* In0.1875Al0.125Ga0.6875As0.875Sb0.125/AlAs1−xPx (x = 0.1875) (substrate: AlAs0.875P0.125(001)): ML-HSE06 + spin-orbit coupling predicted first layer's gap 1.04 eV
* GaAs0.0625Sb0.9375/Cd0.8125Mg0.1875S0.9375Se0.0625 on ZnTe(001): ML-HSE06 + spin-orbit coupling predicted first layer's gap 0.57 eV